At the ML-HSE06+SOC level, AlAs₁₋ₓSbₓ (x = 0.4375)/Zn₀.₃₇₅Cd₀.₂₅Mg₀.₃₇₅Se₀.₉₃₇₅Te₀.₀₆₂₅ on GaSb(001) (remark: this method failed a lab check) shows a valence band step from Zn₀.₃₇₅Cd₀.₂₅Mg₀.₃₇₅Se₀.₉₃₇₅Te₀.₀₆₂₅ to AlAs₀.₅₆₂₅Sb₀.₄₃₇₅ of 1.0 eV. At the ML-HSE06+SOC level, ZnO/AlₓGa₁₋ₓN (x = 0.375) on Al₀.₅Ga₀.₅N(0001) (remark: this method failed a lab check) shows a valence band step from Al₀.₃₇₅Ga₀.₆₂₅N to ZnO of 0.4 eV. At the ML-HSE06+SOC level, Si₁₋ₓGeₓ (x = 0.71875)/Si₁₋ₓSnₓ (x = 0.125) on GaAs(001) (remark: this method failed a lab check) shows a valence band step from Si₀.₈₇₅Sn₀.₁₂₅ to Si₀.₂₈₁₂₅Ge₀.₇₁₈₇₅ of 0.2 eV. At the ML-HSE06+SOC level, InₓGa₁₋ₓAs (x = 0.4375)/Al₀.₂₅Ga₀.₇₅As₀.₉₃₇₅Sb₀.₀₆₂₅ on GaAs(110) (remark: this method failed a lab check) shows a valence band step from Al₀.₂₅Ga₀.₇₅As₀.₉₃₇₅Sb₀.₀₆₂₅ to In₀.₄₃₇₅Ga₀.₅₆₂₅As of 0.2 eV. According to ML-HSE06+SOC, InAs/CdSe on InP(001) (remark: this method failed a lab check) has a valence band step from CdSe to InAs of 0.8 eV. At the ML-HSE06+SOC level, In₀.₄₃₇₅Ga₀.₅₆₂₅As₀.₄₃₇₅Sb₀.₅₆₂₅/InₓAl₁₋ₓAs (x = 0.5625) on Ge₀.₉₀₆₂₅Sn₀.₀₉₃₇₅(110) (remark: this method failed a lab check) shows a valence band step from In₀.₅₆₂₅Al₀.₄₃₇₅As to In₀.₄₃₇₅Ga₀.₅₆₂₅As₀.₄₃₇₅Sb₀.₅₆₂₅ of 0.9 eV. According to ML-HSE06+SOC, AlAs₁₋ₓPₓ (x = 0.1875)/InₓAl₁₋ₓP (x = 0.5) on GaAs(110) (remark: this method failed a lab check) has a valence band step from In₀.₅Al₀.₅P to AlAs₀.₈₁₂₅P₀.₁₈₇₅ of 0.1 eV. According to ML-HSE06+SOC, GaAs₁₋ₓPₓ (x = 0.1875)/InₓGa₁₋ₓSb (x = 0.0625) on InP(110) (remark: this method failed a lab check) has a valence band step from In₀.₀₆₂₅Ga₀.₉₃₇₅Sb to GaAs₀.₈₁₂₅P₀.₁₈₇₅ of -0.8 eV. According to ML-HSE06+SOC, InₓGa₁₋ₓAs (x = 0.8125)/In₀.₀₆₂₅Al₀.₁₈₇₅Ga₀.₇₅Sb on InAs(001) (remark: this method failed a lab check) has a valence band step from In₀.₀₆₂₅Al₀.₁₈₇₅Ga₀.₇₅Sb to In₀.₈₁₂₅Ga₀.₁₈₇₅As of -0.5 eV. At the ML-HSE06+SOC level, InₓGa₁₋ₓAs (x = 0.5)/AlP₁₋ₓSbₓ (x = 0.0625) on GaP(001) (remark: this method failed a lab check) shows a valence band step from AlP₀.₉₃₇₅Sb₀.₀₆₂₅ to In₀.₅Ga₀.₅As of 1.1 eV. According to ML-HSE06+SOC, GaAs₁₋ₓPₓ (x = 0.1875)/AlₓGa₁₋ₓAs (x = 0.625) on GaAs(001) (remark: this method failed a lab check) has a valence band step from Al₀.₆₂₅Ga₀.₃₇₅As to GaAs₀.₈₁₂₅P₀.₁₈₇₅ of 0.3 eV. According to ML-HSE06+SOC, InAs₁₋ₓPₓ (x = 0.4375)/AlₓGa₁₋ₓSb (x = 0.375) on InAs(110) (remark: this method failed a lab check) has a valence band step from Al₀.₃₇₅Ga₀.₆₂₅Sb to InAs₀.₅₆₂₅P₀.₄₃₇₅ of -0.6 eV. At the ML-HSE06+SOC level, GaN/Mg0.0625Zn0.9375O on ZnO(0001) (remark: this method failed a lab check) shows a valence band step from Mg₀.₀₆₂₅Zn₀.₉₃₇₅O to GaN of 0.0 eV. According to ML-HSE06+SOC, GaAs0.875P0.125/In0.3125Al0.375Ga0.3125As on In0.375Ga0.625As(001) (remark: this method failed a lab check) has a valence band step from In₀.₃₁₂₅Al₀.₃₇₅Ga₀.₃₁₂₅As to GaAs₀.₈₇₅P₀.₁₂₅ of 0.3 eV. At the ML-HSE06+SOC level, InₓAl₁₋ₓAs (x = 0.6875)/InAs on GaSb(001) (remark: this method failed a lab check) shows a valence band step from InAs to In₀.₆₈₇₅Al₀.₃₁₂₅As of -0.1 eV. At the ML-HSE06+SOC level, ZnSe₁₋ₓTeₓ (x = 0.3125)/Ge on Ge(110) (remark: this method failed a lab check) shows a valence band step from Ge to ZnSe₀.₆₈₇₅Te₀.₃₁₂₅ of -1.0 eV. According to ML-HSE06+SOC, InₓGa₁₋ₓAs (x = 0.0625)/Al₀.₅₆₂₅Ga₀.₄₃₇₅As₀.₅₆₂₅P₀.₄₃₇₅ on GaAs(001) (remark: this method failed a lab check) has a valence band step from Al₀.₅₆₂₅Ga₀.₄₃₇₅As₀.₅₆₂₅P₀.₄₃₇₅ to In₀.₀₆₂₅Ga₀.₉₃₇₅As of 0.5 eV. At the ML-HSE06+SOC level, ZnSe₁₋ₓTeₓ (x = 0.875)/CdS₁₋ₓTeₓ (x = 0.9375) on GaSb(001) (remark: this method failed a lab check) shows a valence band step from CdS₀.₀₆₂₅Te₀.₉₃₇₅ to ZnSe₀.₁₂₅Te₀.₈₇₅ of -0.2 eV. According to ML-HSE06+SOC, Mg0.125Cd0.1875Zn0.6875O/Mg0.125Cd0.0625Zn0.8125O on ZnO(0001) (remark: this method failed a lab check) has a valence band step from Mg₀.₁₂₅Cd₀.₀₆₂₅Zn₀.₈₁₂₅O to Mg₀.₁₂₅Cd₀.₁₈₇₅Zn₀.₆₈₇₅O of 0.0 eV. At the ML-HSE06+SOC level, Ge₁₋ₓSnₓ (x = 0.125)/Si₀.₂₅Ge₀.₇₁₈₇₅Sn₀.₀₃₁₂₅ on In₀.₆₂₅Al₀.₃₇₅P(001) (remark: this method failed a lab check) shows a valence band step from Si₀.₂₅Ge₀.₇₁₈₇₅Sn₀.₀₃₁₂₅ to Ge₀.₈₇₅Sn₀.₁₂₅ of 0.3 eV. At the ML-HSE06+SOC level, InₓGa₁₋ₓP (x = 0.5)/In₀.₃₁₂₅Al₀.₆₈₇₅As₀.₃₇₅P₀.₆₂₅ on Ge(110) (remark: this method failed a lab check) shows a valence band step from In₀.₃₁₂₅Al₀.₆₈₇₅As₀.₃₇₅P₀.₆₂₅ to In₀.₅Ga₀.₅P of 0.1 eV. At the ML-HSE06+SOC level, InAs₁₋ₓSbₓ (x = 0.1875)/InₓAl₁₋ₓAs (x = 0.75) on InP(110) (remark: this method failed a lab check) shows a valence band step from In₀.₇₅Al₀.₂₅As to InAs₀.₈₁₂₅Sb₀.₁₈₇₅ of 0.5 eV. According to ML-HSE06+SOC, Al0.9375Ga0.0625As/AlAs0.8125P0.1875 on GaAs(001) (remark: this method failed a lab check) has a valence band step from AlAs₀.₈₁₂₅P₀.₁₈₇₅ to Al₀.₉₃₇₅Ga₀.₀₆₂₅As of 0.1 eV. According to ML-HSE06+SOC, InₓGa₁₋ₓP (x = 0.3125)/In₀.₃₇₅Ga₀.₆₂₅As₀.₃₁₂₅P₀.₆₈₇₅ on GaAs(001) (remark: this method failed a lab check) has a valence band step from In₀.₃₇₅Ga₀.₆₂₅As₀.₃₁₂₅P₀.₆₈₇₅ to In₀.₃₁₂₅Ga₀.₆₈₇₅P of -0.1 eV. According to ML-HSE06+SOC, AlP0.375Sb0.625/In0.5625Ga0.4375As0.625Sb0.375 on GaAs(001) (remark: this method failed a lab check) has a valence band step from In₀.₅₆₂₅Ga₀.₄₃₇₅As₀.₆₂₅Sb₀.₃₇₅ to AlP₀.₃₇₅Sb₀.₆₂₅ of -0.5 eV. At the ML-HSE06+SOC level, Al0.375Ga0.625As/InAs0.4375P0.5625 on InP(001) (remark: this method failed a lab check) shows a valence band step from InAs₀.₄₃₇₅P₀.₅₆₂₅ to Al₀.₃₇₅Ga₀.₆₂₅As of 0.1 eV. According to ML-HSE06+SOC, In0.375Al0.5Ga0.125As0.1875P0.8125/Al0.1875Ga0.8125P0.5Sb0.5 on GaAs(110) (remark: this method failed a lab check) has a valence band step from Al₀.₁₈₇₅Ga₀.₈₁₂₅P₀.₅Sb₀.₅ to In₀.₃₇₅Al₀.₅Ga₀.₁₂₅As₀.₁₈₇₅P₀.₈₁₂₅ of -1.0 eV. According to ML-HSE06+SOC, AlₓGa₁₋ₓSb (x = 0.8125)/InₓAl₁₋ₓP (x = 0.3125) on InP(001) (remark: this method failed a lab check) has a valence band step from In₀.₃₁₂₅Al₀.₆₈₇₅P to Al₀.₈₁₂₅Ga₀.₁₈₇₅Sb of 1.1 eV. According to ML-HSE06+SOC, In₀.₁₂₅Al₀.₄₃₇₅Ga₀.₄₃₇₅As/AlₓGa₁₋ₓAs (x = 0.1875) on GaAs(110) (remark: this method failed a lab check) has a valence band step from Al₀.₁₈₇₅Ga₀.₈₁₂₅As to In₀.₁₂₅Al₀.₄₃₇₅Ga₀.₄₃₇₅As of -0.1 eV. According to ML-HSE06+SOC, Al₀.₃₇₅Ga₀.₆₂₅As₀.₄₃₇₅P₀.₅₆₂₅/AlAs on GaAs(001) (remark: this method failed a lab check) has a valence band step from AlAs to Al₀.₃₇₅Ga₀.₆₂₅As₀.₄₃₇₅P₀.₅₆₂₅ of 0.2 eV. According to ML-HSE06+SOC, In0.25Ga0.75As/In0.25Al0.75P on GaAs(001) (remark: this method failed a lab check) has a valence band step from In₀.₂₅Al₀.₇₅P to In₀.₂₅Ga₀.₇₅As of 0.9 eV. According to ML-HSE06+SOC, InₓGa₁₋ₓP (x = 0.3125)/In₀.₁₂₅Ga₀.₈₇₅As₀.₆₈₇₅P₀.₃₁₂₅ on Si₀.₂₅Ge₀.₇₅(001) (remark: this method failed a lab check) has a valence band step from In₀.₁₂₅Ga₀.₈₇₅As₀.₆₈₇₅P₀.₃₁₂₅ to In₀.₃₁₂₅Ga₀.₆₈₇₅P of -0.3 eV.